Estimates, from a fitted model

# ML-estimated enthalpy of formation [eV/atom]; ML-estimated volume per atom V₀ [Å³]
Ag3F7Th = -2.57 15.0